Approximate values from a learned model for real and hypothetical materials (not calculations).

With ML-r2SCAN with HSE06 band edges, we obtain for Ta2AlC on Cd2SeTe(001) (remark: this method failed a lab check) an n-type barrier height of -0.1 eV.

Calculations on 37.2In₂O₃–28.1Ga₂O₃–21.5ZnO–13.2TiO₂ glass (mol%) with ML-r2SCAN+rVV10 (remark: a learned potential made the glass) yield a dens. of 6.0 g cm⁻³.

With ML-r2SCAN+rVV10 with HSE06 band edges, we obtain for a S vacancy in Na₄CePu₃S₈ (sodium cerium plutonium sulfide) [R3̄m] (in the growth limit that most favours this defect) (remark: further charges may be stable) a formation energy ΔEf with the Fermi level at the center of the bandgap of 1.2 eV.

Calculations on 75In₂O₃–25Lu₂O₃ glass (mol%) with ML-r2SCAN meta-GGA (remark: a learned potential made the glass) yield a static dielectric constant of 16.

Calculations on Sr2BeSb2 [Pnma] with ML-r2SCAN+rVV10 yield a predicted band gap Eg of 0.6 eV.

With ML-r2SCAN+rVV10, we obtain for monolayer HfS2 on Ti3C2Cl2 a rigid work of separation of 0.2 J/m^2.

Calculations on amorphous Co20Ta42Mo25Sn13 with ML-r2SCAN meta-GGA (remark: a learned potential made the glass; the modulus is about 15% above a fully relaxed glass's) yield a Young modulus of 139 GPa.

Calculations on the BaSn(AsO₄)₂(101̄3) surface [P3̄] with ML-r2SCAN meta-GGA yield a specific surface energy of 0.7 J/m^2.

Calculations on KTa(PO₄)₂ [P3̄] with ML-r2SCAN meta-GGA yield a mh of 6 m₀.

With ML-r2SCAN meta-GGA, we obtain for Sr₂Ca₃BeCd₆O₁₂ [Cc] (remark: without LO-TO splitting) a highest optical phonon frequency at Γ of 692 cm^-1.

Calculations on a P4₂/mnm tantalum dioxide (100)/F4̄3m indium antimonide (110) stack with ML-r2SCAN+rVV10 (remark: this method failed a lab check) yield a W_sep of 0.6 J/m^2.

Calculations on Sc₅Pd₂Al₃ intermetallic [Cmcm] with ML-r2SCAN meta-GGA yield a predicted band gap Eg of 0.0 eV.

With ML-r2SCAN+rVV10, we obtain for AuIBr [P1̄] a predicted band gap Eg of 0.4 eV.

With ML-r2SCAN, without spin-orbit coupling, averaged at 300 K, over all directions, we obtain for MgIn₂GeN₄ [I4̄2m] an avg. mh* of 1.2 m₀.

Calculations on Ibam Ba₂ZnSb₂(010) with a Pm3̄m ZrRu(110) overlayer with ML-r2SCAN+rVV10 with HSE06 band edges (remark: this method failed a lab check) yield an n-type barrier height of 0.1 eV.

Calculations on the (111) face of Ba₂Au₄In₃Sn intermetallic [P4̄m2] with ML-r2SCAN meta-GGA yield an E_vac − EF of 3.4 eV.